Estimates, from a fitted model

# ML-estimated refractive index n
Mn2 O12 Rb2 Se3, 1.7
K2NaFeI6, 2.0
CdSe0.93S0.07, 2.5
Mn0.986Te0.755Bi0.0389Sb0.2202, 3.7
O1 S1 Si1, 1.8
O7 Tb1 V1 Y2, 2.0
C1 Cd1 S3, 2.3
Ca1 Na2 O4 Ti1, 1.8
Fe2 O11 Ta2 Ti2, 2.3
Cd1 Nb2 O6, 2.3
La2 O12 Si3 Sr3, 1.8
K3NaP2O7, 1.5
CaB2V2H6O12, 1.8
orthorhombic Ho3 Se12 Y5 (Pmna, orthorhombic), 2.8
potassium thioarsenate, 1.9
Al3 F12 Y1, 1.4